Ge/Hg0.3125Zn0.6875S0.5Se0.5 heterojunction, strained to GaAs (001) by ML-HSE06+SOC (remark: this method failed a lab check) => Ev(Ge) - Ev(Hg0.3125Zn0.6875S0.5Se0.5) 1.3 eV
Cu2WO4 in #121, W_i by ML-r2SCAN+rVV10 with HSE06 band edges (remark: further charges may be stable) => (0/-) CTL above the VBM 1.8 eV
amorphous Ag22Te54S24 by ML-r2SCAN+rVV10 (remark: a learned potential made the glass) => Young's modulus 28 GPa
Zn6AsSe2I4Br in #82 by ML-DFT (r2SCAN) => formation energy -0.7 eV atom⁻¹
Pr2CuTiO6 in P21/c by ML-r2SCAN+U and HSE06 => ε∞ 4.9
trigonal SiO2(01-11) on a rhombohedral RbHoO2(0001) substrate by ML-r2SCAN+rVV10 (remark: this method failed a lab check) => work of interfacial separation 0.4 J m-2
Hf28Ti7B3N7 in #127 by ML-DFT (r2SCAN) => formation energy -0.7 eV atom⁻¹
La0.55Y0.45O1.5 glass by ML-r2SCAN with HSE06's shift (remark: a learned potential made the glass; this method failed a lab check) => predicted Tauc bandgap Eg 5.0 eV